Q: What does ML-HSE06+SOC give for ZnS1−xTex (x = 0.3125)/In0.0625Al0.9375As0.125P0.875 (substrate: GaAs(001)) (remark: this method failed a lab check)?
A: The conduction band offset of In0.0625Al0.9375As0.125P0.875 with respect to ZnS0.6875Te0.3125 is -0.27 eV.

Q: What does ML-r2SCAN give for YZn(CN2)N (R3m)?
A: The ε(0) is 13.0.

Task: estimate the ML-HSE06+SOC result for In0.25Al0.75As0.5625P0.4375/Al0.1875Ga0.8125As0.6875Sb0.3125 on In0.25Al0.75As(001) (remark: this method failed a lab check).
Answer: valence band offset of In0.25Al0.75As0.5625P0.4375 with respect to Al0.1875Ga0.8125As0.6875Sb0.3125 -0.80 eV

Task: estimate the ML-r2SCAN+rVV10 result for KScSiSe4 (P21/m).
Answer: enthalpy of formation -1.31 eV per atom

Q: What does ML-r2SCAN give for Al6Co3S4O8 (Fd-3m) (remark: without LO-TO splitting)?
A: The highest-frequency Γ mode without LO–TO splitting is 787 cm-1.

Q: What does ML-r2SCAN+rVV10 give for LaGaTe3 (Pmn21) (temperature: 300)?
A: The isotopically pure average lattice thermal conductivity at 300 K (r2SCAN, BTE) is 1.28 W m⁻¹ K⁻¹.

Q: What does ML-r2SCAN+U give for Ba2NpHfO6 (C2)?
A: The electron effective mass is 6.8 m0.

Q: What does ML-r2SCAN give for amorphous SiO2/HfO2 with a mixed-oxide dipole layer (75% C, 25% Mg) (remark: a learned potential made the glass; this method failed a lab check; the HfO2 is largely crystalline)?
A: The ΔV_th is -0.544 V.